Surrogate-model predictions

crystal, space group, case, method, remark, result
β-Si3N4, -, "Sr diffusing interstitially, charge state +2", ML-r2SCAN, -, migration barrier 0.16 eV
rhombohedral LaAlO3, -, Ca atom occupying an Al lattice site complexed with a Fe atom occupying an Al lattice site, estimated HSE06, -, pairing energy (> 0 is attractive) for Ca_Al[−1] + Fe_Al[−1] -> (Ca_Al–Fe_Al)[−2] -0.09 eV
m-HfO2, -, Be atom occupying a Hf lattice site complexed with a F interstitial defect, surrogate HSE06, -, pairing energy (> 0 is attractive) for Fermi level at the host's own trapped hole's level -0.35 eV
2H-MoS2, -, F atom occupying a S lattice site complexed with a vanadium interstitial defect, ML-predicted HSE06, -, pairing energy (> 0 is attractive) for neutral defects 1.15 eV
α-Al2O3, -, Hf atom occupying an Al lattice site complexed with a Sc atom occupying an Al lattice site, estimated HSE06, -, pairing energy (> 0 is attractive) for Hf_Al[0] + Sc_Al[0] -> (Hf_Al–Sc_Al)[0] 0.59 eV
rocksalt MgO, -, B atom occupying a Mg lattice site complexed with a C interstitial defect, ML-HSE06, shallow levels aren't counted, (+3/+2) thermodynamic transition level below the conduction band edge 4.12 eV
zincblende BAs, -, Sr atom occupying a B lattice site complexed with a Zr atom occupying a B lattice site, ML-estimated HSE06, -, pairing energy (> 0 is attractive) for Sr_B[−1] + Zr_B[+1] -> (Sr_B–Zr_B)[0] 0.53 eV
wurtzite ZnO, P63mc, In on Zn's site next to interstitial Fe, ML-estimated HSE06, -, pairing energy (> 0 is attractive) for In_Zn[+1] + Fe_i[+2] -> (In_Zn–Fe_i)[+3] -1.12 eV